Machine-learning estimates, not calculations

Compound & Theory & Work of separation [J/m2] \\
\hline
Fm-3m VH2(111) on P63/mmc Re(0001) & estimated r²SCAN+rVV10 & 3.99 \\